These calculated values have been blurred a little, so none is exact

As on Si's site next to Zn on Si's site in diamond cubic Si (Fd-3m) was studied in approximate HSE06, where its binding energy (positive if they attract) (between neutral defects) equals 2.19 eV. Within approximate HSE06, the S-on-N substitution next to Li substituting for Ga in wurtzite GaN is found to have a binding energy evaluated at mid-gap of 1.9 eV.